{"formula": "Mg2CrNbO6 (magnesium chromium niobium oxide)", "sg": "No. 194", "case": "(10-12) facet, from the bulk band edges", "xc": "ML-HSE06", "VBM depth below vacuum [eV]": 7.20}
{"formula": "SrS (100) [Fm-3m] grown on TiS2 (0001) [P-3m1]", "xc": "ML-r²SCAN+rVV10", "remark": "this method failed a lab check", "work of separation W_sep [J m-2]": 0.42}
{"formula": "α-In2Se3 monolayer (octahedral In down)/Td-WTe2", "xc": "ML-r²SCAN+rVV10 with HSE06 band edges", "remark": "this method failed a lab check", "φ_Bn [eV]": -0.20}
{"formula": "LiPa(AsO4)2", "sg": "I-4m2", "xc": "ML-r²SCAN", "hole mass [m_e]": 3.08}
{"formula": "Y7TaGa8Si9O42", "sg": "No. 1", "xc": "ML-r²SCAN", "predicted E_g [eV]": 1.22}
{"formula": "Ge7Sn/amorphous B0.9Ga0.1O1.5 interface", "xc": "ML-r²SCAN with hybrid band edges", "remark": "a learned potential made the glass; this method failed a lab check", "barrier height for electrons going from Ge7Sn to B0.9Ga0.1O1.5 [eV]": 4.55}
{"formula": "amorphous Zr63N37 at 3.434 g/cm³", "xc": "ML-r²SCAN", "remark": "a learned potential made the glass", "total dielectric constant (electronic + ionic)": 17.1}
{"formula": "ZrNb2Te6", "sg": "C2/m", "xc": "ML-r²SCAN+rVV10", "bulk modulus K [GPa]": 33.2}
{"formula": "Pt5Ga3/O-terminated diamond (001) Schottky contact", "xc": "ML-r²SCAN", "interfacial energy γ [J m-2]": -1.17}
{"formula": "LiTi3N4 (lithium titanium nitride)", "sg": "No. 141", "xc": "ML-r²SCAN", "plasma energy ħω_p [eV]": 4.24}
{"formula": "LaGa2 (0001) [P6/mmm] grown on MoS2 (0001) [R3m]", "xc": "ML-r²SCAN+rVV10", "remark": "this method failed a lab check", "work of separation W_sep [J m-2]": 1.75}
{"formula": "Ti3Cr9In2PtRh5", "sg": "No. 123", "xc": "ML-r²SCAN", "plasma energy ħω_p [eV]": 2.56}